monoclinic C7H3BaNO4 (C2/c, No. 15)
functional: ML-r2SCAN+rVV10
crystallographic density Dx: 2.69 g/cm3

trigonal BiO6RhSb (P-31c, No. 163)
functional: ML-r²SCAN
crystallographic density Dx: 7.54 g/cm3

cubic Al2As8Be3Si3 (I-43m, No. 217)
functional: ML-GGA-PBEsol
crystallographic density Dx: 4.00 g/cm3

rhombohedral Ga3O6Ru (R3, No. 146)
functional: ML-r²SCAN
crystallographic density Dx: 6.76 g/cm3

monoclinic B6HfW5 (C2/m, No. 12)
functional: ML-r²SCAN
crystallographic density Dx: 15.3 g/cm3

LaY2N3 (P-3m1)
functional: ML-r²SCAN
crystallographic density Dx: 6.22 g/cm3

tetragonal Lu5SbSn5Te5 (P4/mmm, No. 123)
functional: ML-r²SCAN
crystallographic density Dx: 8.42 g/cm3

monoclinic Au2F8K5Rb5 (C2, No. 5)
functional: ML-r²SCAN
crystallographic density Dx: 4.02 g/cm3

triclinic K2O25Si12 (P1, No. 1)
functional: ML-HSE06
crystallographic density Dx: 2.34 g/cm3

tetragonal NbS7Tm9Zr (I4/mmm, No. 139)
functional: ML-r2SCAN+rVV10
crystallographic density Dx: 8.53 g/cm3

Bi2SeO5 (P1)
functional: ML-r2SCAN+rVV10
crystallographic density Dx: 7.96 g/cm3

triclinic Na12O17V4 (P1, No. 1)
functional: ML-r2SCAN+rVV10
crystallographic density Dx: 2.81 g/cm3